A fitted model's guesses for real and hypothetical materials (not simulated directly).

Task: estimate the ML-r2SCAN+rVV10 result for F-43m SiC(110) on P4/mmm MnPt(110) (remark: this method failed a lab check).
Answer: work of separation (WoS) 3.35 J/m^2

Q: What does ML-r2SCAN+rVV10 give for Im-3m Nb(110) on Fm-3m Na2Te(111) (remark: this method failed a lab check)?
A: The work of separation (WoS) is 0.69 J/m^2.

Q: What does ML-r2SCAN+rVV10 give for AgScSe2(10-14) (P-3m1) deposited on GaAs(110) (F-43m) (remark: this method failed a lab check)?
A: The work of separation (WoS) is 0.80 J/m^2.

Q: What does ML-r2SCAN+rVV10 give for Si2N2O(110) (Cmc2_1) deposited on InGaSb2(001) (P-4m2) [zincblende (100)] (remark: this method failed a lab check)?
A: The work of separation (WoS) is 1.14 J/m^2.

Q: What does ML-r2SCAN+rVV10 give for R-3c LaCuO3(01-12) on P6322 BaAl2O4(10-10), fit 2 (remark: this method failed a lab check)?
A: The work of separation (WoS) is 2.57 J/m^2.

Task: estimate the ML-r2SCAN+rVV10 result for Fm-3m LaMg3(110) on I41/a SrWO4(001) (remark: this method failed a lab check).
Answer: work of separation (WoS) 0.97 J/m^2

Task: estimate the ML-r2SCAN+rVV10 result for KI(100) (Fm-3m) deposited on CaSnO3(100) (Pnma) (remark: this method failed a lab check).
Answer: work of separation (WoS) 0.51 J/m^2

Task: estimate the ML-r2SCAN+rVV10 result for RuAl(100) (Pm-3m) deposited on Cu(111) (Fm-3m), coincidence cell 4 (remark: this method failed a lab check).
Answer: work of separation (WoS) 4.10 J/m^2

Q: What does ML-r2SCAN+rVV10 give for MgBr2(0001) (P-3m1) deposited on CaAl4O7(11-1) (C2/c) (remark: this method failed a lab check)?
A: The work of separation (WoS) is 0.23 J/m^2.

Task: estimate the ML-r2SCAN+rVV10 result for CoSi2(111) (Fm-3m) deposited on LaGa2(10-11) (P6/mmm) (remark: this method failed a lab check).
Answer: work of separation (WoS) 2.36 J/m^2

Q: What does ML-r2SCAN+rVV10 give for Ag2ZnSnS4(001) (I-42m) deposited on ZnTe(110) (F-43m) (remark: this method failed a lab check)?
A: The work of separation (WoS) is 0.34 J/m^2.

Task: estimate the ML-r2SCAN+rVV10 result for HgF2(111) (Fm-3m) deposited on GaAs(111)B (F-43m), coincidence cell 2 (remark: this method failed a lab check).
Answer: work of separation (WoS) 1.44 J/m^2